ML estimates for real and hypothetical materials:

## AgZn2Ir2 [I4/mmm, tetragonal]
ML-r2SCAN results
lateral contraction ratio ν: 0.33

## InSiO3 [P-31m, trigonal], substitutional antimony on the oxygen site (Sb(O)), under the most favorable growth conditions for the defect
ML-r2SCAN with HSE06 band edges results
remark: further charges may be stable
defect formation energy at the valence band maximum (q = +2): 0.7 eV

## BaSr2Ti3O3F12 [Pbcm, orthorhombic]
ML-r2SCAN results
electron effective mass along the c axis: 4 mₑ

## TbSr3Pd3 [Cmcm, orthorhombic]
ML-r2SCAN results
width of the hyperbolic region: 0.00 eV

## YCuSeO [P3m1, trigonal]
ML-r2SCAN results
integrated intensity of the strongest infrared absorption band: 1176 km/mol

## La2Nb2C3 [P21/c]
ML-r2SCAN results
rms Fermi velocity ⟨v_F²⟩^(1/2): 2.6 ×10⁵ m/s

## CaSnOF4 [Pbcm]
ML-r2SCAN results
electron polaron coupling constant α: 4

## CInZnGe [F-43m]
ML-r2SCAN results
reflectance at 650 nm: 51 %